Estimated by a model fitted to DFT

compound	functional	remark	result
P63/mmc Be(10-10) on Fm-3m TiC(100)	ML-estimated r2SCAN+rVV10	-	ideal work of separation (W_sep) 2.6 J m-2
Pm-3m YMg(110) on Fm-3m BaF2(110)	ML-estimated r2SCAN+rVV10	this method failed a lab check: work of separation	ideal work of separation (W_sep) 0.8 J m-2
PtTe(0001) on In(101)	ML-estimated r2SCAN+rVV10	-	ideal work of separation (W_sep) 0.7 J m-2
KAuO₂(010) on Rb₂Te(110)	ML-estimated r2SCAN+rVV10	-	ideal work of separation (W_sep) 0.2 J m-2
Ni₃Si(110) on LiCl(100)	ML-estimated r2SCAN+rVV10	this method failed a lab check: work of separation	ideal work of separation (W_sep) 0.8 J m-2
Fd-3m YNi2(100) on I4/mmm Ba4As2O(001)	ML-estimated r2SCAN+rVV10	this method failed a lab check: work of separation	ideal work of separation (W_sep) 1.9 J m-2
I-42d CuAlSe2(101) on R3m BaTiO3(11-20)	ML-estimated r2SCAN+rVV10	-	ideal work of separation (W_sep) 1.2 J m-2
LaMg(100) on Nb₃Au(100)	ML-estimated r2SCAN+rVV10	-	ideal work of separation (W_sep) 2.6 J m-2
As(0001) on MgBr₂(0001)	ML-estimated r2SCAN+rVV10	this method failed a lab check: work of separation	ideal work of separation (W_sep) 0.3 J m-2
Pnma MoGe2(001) on P63/mmc NiAs(10-10)	ML-estimated r2SCAN+rVV10	-	ideal work of separation (W_sep) 2.5 J m-2
Fm-3m PtIn2(111) on R-3m RbLuS2(10-14)	ML-estimated r2SCAN+rVV10	this method failed a lab check: work of separation	ideal work of separation (W_sep) 0.6 J m-2
Y₄C₅(110) on CuAu(101)	ML-estimated r2SCAN+rVV10	-	ideal work of separation (W_sep) 2.1 J m-2
SiC(110) (F4̄3m) on CdTe(110)	ML-estimated r2SCAN+rVV10	-	ideal work of separation (W_sep) 0.9 J m-2
δ-NbN(100) on Sc₃InN(100)	ML-estimated r2SCAN+rVV10	-	ideal work of separation (W_sep) 4 J m-2
Cu₃Al(100) on InSbS₃(001)	ML-estimated r2SCAN+rVV10	this method failed a lab check: work of separation	ideal work of separation (W_sep) 1 J m-2
CuAu₃(110) on Pb(110)	ML-estimated r2SCAN+rVV10	-	ideal work of separation (W_sep) 1.8 J m-2
Ti₃O(0001) on TaS₂(0001)	ML-estimated r2SCAN+rVV10	-	ideal work of separation (W_sep) 3.4 J m-2
TiSe₂(0001) on Bi₂Ir₂O₇(100)	ML-estimated r2SCAN+rVV10	-	ideal work of separation (W_sep) 0.5 J m-2
CsH(100) on Li₃Sb(110)	ML-estimated r2SCAN+rVV10	-	ideal work of separation (W_sep) 0.5 J m-2
SrMoO₄(112) (scheelite type) covered by Al(001)	ML-estimated r2SCAN+rVV10	this method failed a lab check: a work of adhesion's change between two substrates	separation work 0.7 J m-2
CoSn(0001) on NaScO₂(0001)	ML-estimated r2SCAN+rVV10	this method failed a lab check: work of separation	ideal work of separation (W_sep) 0.7 J m-2
W(110) on Na2O(111) (antifluorite structure)	ML-estimated r2SCAN+rVV10	this method failed a lab check: a work of adhesion's change between two substrates	separation work 0.5 J m-2
Nb(110) on Ta₂AlC(0001)	ML-estimated r2SCAN+rVV10	-	ideal work of separation (W_sep) 5.5 J m-2
Y₂BiO₂(101) on RbYS₂(0001)	ML-estimated r2SCAN+rVV10	this method failed a lab check: work of separation	ideal work of separation (W_sep) 0.7 J m-2
Co₂FeAl(100) on Hf₃Al₃C₅(0001)	ML-estimated r2SCAN+rVV10	-	ideal work of separation (W_sep) 3.9 J m-2
Ru₇B₃(101̄0) on W₂C(010)	ML-estimated r2SCAN+rVV10	-	ideal work of separation (W_sep) 5.2 J m-2
Pd₁₆S₇(110) on Ti₂C(110)	ML-estimated r2SCAN+rVV10	-	ideal work of separation (W_sep) 5 J m-2
Ir₃Si(001) on Gd₂BiO₂(101)	ML-estimated r2SCAN+rVV10	-	ideal work of separation (W_sep) 2.4 J m-2
I4/mcm Cr5B3(001) on Fm-3m Al(100)	ML-estimated r2SCAN+rVV10	-	ideal work of separation (W_sep) 5 J m-2
La₁₀Si₈O₃(101̄0) on MgPd(110)	ML-estimated r2SCAN+rVV10	-	ideal work of separation (W_sep) 2 J m-2
Pm-3n V3Si(100) on Pm-3m CoAl(110)	ML-estimated r2SCAN+rVV10	-	ideal work of separation (W_sep) 4.1 J m-2
Cu₂ZnSnSe₄(001) on tetragonal BaTiO₃(100)	ML-estimated r2SCAN+rVV10	-	ideal work of separation (W_sep) 1.1 J m-2